# Output of a DFT surrogate for materials that may not exist

trigonal O<sub>4</sub>SbSc in P3<sub>1</sub>21 by ML-r²SCAN → largest longitudinal piezoelectric charge coefficient 6 pC/N
Li2CeS3 in Cc by ML-r²SCAN+rVV10 and r²SCAN → largest longitudinal piezoelectric charge coefficient 8 pC/N
monoclinic Ca<sub>2</sub>S<sub>3</sub>Sn in Cc by ML-r²SCAN+rVV10 and r²SCAN → largest longitudinal piezoelectric charge coefficient 22 pC/N
cubic Ba<sub>4</sub>Ge<sub>4</sub>O<sub>14</sub>Si in P-43m by ML-r²SCAN → largest longitudinal piezoelectric charge coefficient 3 pC/N
tetragonal PdSe<sub>4</sub>Zn<sub>4</sub> in I-42m by ML-r²SCAN → largest longitudinal piezoelectric charge coefficient 1 pC/N
CdZn3O4 in P3m1 by ML-r²SCAN → largest longitudinal piezoelectric charge coefficient 14 pC/N
MnInAlSe4 in I-4 by ML-r²SCAN+rVV10 and PBEsol+U → largest longitudinal piezoelectric charge coefficient 4 pC/N
Sc3Ti5O12 in I-43m by ML-r²SCAN → largest longitudinal piezoelectric charge coefficient 3 pC/N
MgCdS2 in P3m1 by ML-r²SCAN+rVV10 and r²SCAN → largest longitudinal piezoelectric charge coefficient 10 pC/N
tetragonal Li<sub>8</sub>N<sub>2</sub>Se in I4<sub>1</sub>md by ML-r²SCAN → largest longitudinal piezoelectric charge coefficient 7 pC/N
tetragonal Bi<sub>2</sub>F<sub>9</sub>RhSe in I-4m2 by ML-r²SCAN+rVV10 and r²SCAN → largest longitudinal piezoelectric charge coefficient 16 pC/N
cubic GeLa<sub>12</sub>O<sub>20</sub> in I23 by ML-r²SCAN → largest longitudinal piezoelectric charge coefficient 12 pC/N